# Approximate values from a learned model for possibly hypothetical materials

crystal; space group; method; B_0 [GPa]
Mo4AlSnS2; P-6m2; ML-r2SCAN; 137
CuRuIrAl; F-43m; ML-r2SCAN; 240